Machine-learning estimates, not calculations

* titanium(10-11) grown on Ir3Si(110): surrogate r²SCAN+rVV10 work of separation 7.13 J/m²
* I4/mmm Y2BiO2(101) on P63/mmc LiNbO2(0001): surrogate r²SCAN+rVV10 (remark: this method failed a lab check: work of separation) work of separation 1.39 J/m²
* triclinic HZO(101) [baddeleyite (-101)] grown on magnesium metavanadate (001): surrogate r²SCAN+rVV10 work of separation 1.61 J/m²
* P63/mcm Nb5N6(0001) on P42/mnm TiO2(101): surrogate r²SCAN+rVV10 (remark: this method failed a lab check: work of separation) work of separation 2.46 J/m²
* cadmium germanium arsenide (101) grown on hafnium silicate (100): surrogate r²SCAN+rVV10 work of separation 0.51 J/m²
* triiron aluminide (100) grown on hafnium nitride (100): surrogate r²SCAN+rVV10 work of separation 3.33 J/m²
* aluminum diboride (0001) grown on cubic hafnium oxide (111): surrogate r²SCAN+rVV10 (remark: this method failed a lab check: work of separation) work of separation 1.01 J/m²
* LaRh(010) grown on niobium carbide (100): surrogate r²SCAN+rVV10 work of separation 1.67 J/m²
* cubic carbon(110) grown on Ba2HfS4(001): surrogate r²SCAN+rVV10 work of separation 0.91 J/m²
* ruthenium diboride (110) grown on SrSn(111): surrogate r²SCAN+rVV10 work of separation 1.95 J/m²
* ErMg(110) grown on cubic zinc sulfide (110): surrogate r²SCAN+rVV10 (remark: this method failed a lab check: work of separation) work of separation 2.08 J/m²
* Ru4Si3(001) grown on dicesium trisulfide (010): surrogate r²SCAN+rVV10 (remark: this method failed a lab check: work of separation) work of separation 0.76 J/m²
* LaZn(110) grown on Zr5Te4(100): surrogate r²SCAN+rVV10 work of separation 1.13 J/m²
* VTc(111) grown on cubic zinc sulfide (111)A: surrogate r²SCAN+rVV10 (remark: this method failed a lab check: work of separation) work of separation 2.52 J/m²
* Cu3Sn(100) grown on tungsten carbide (10-10): surrogate r²SCAN+rVV10 work of separation 2.94 J/m²
* Ba2TiSi2O8(100) grown on germanium monosulfide (100): surrogate r²SCAN+rVV10 work of separation 0.53 J/m²
* erbium antimonide (100) grown on Ru2B3(10-10): surrogate r²SCAN+rVV10 work of separation 2.32 J/m²
* Im-3m V(111) on Pnma NdBO3(011): surrogate r²SCAN+rVV10 (remark: this method failed a lab check: work of separation) work of separation 1.86 J/m²
* calcium pyroniobate (110) grown on calcium titanate (100): surrogate r²SCAN+rVV10 work of separation 0.9 J/m²
* potassium(111) grown on lead sulfide (111): surrogate r²SCAN+rVV10 (remark: this method failed a lab check: work of separation) work of separation 0.95 J/m²
* silver sulfate (011) grown on sodium iodide (110): surrogate r²SCAN+rVV10 work of separation 0.71 J/m²
* nickel subsulfide (01-12) grown on strontium titanate (100): surrogate r²SCAN+rVV10 (remark: this method failed a lab check: work of separation) work of separation 1.43 J/m²
* Fm-3m YP(100) on R-3m PtCoO2(0001): surrogate r²SCAN+rVV10 work of separation 4.06 J/m²
* tantalum hemicarbide (0001) grown on LaCu2(0001): surrogate r²SCAN+rVV10 work of separation 4.06 J/m²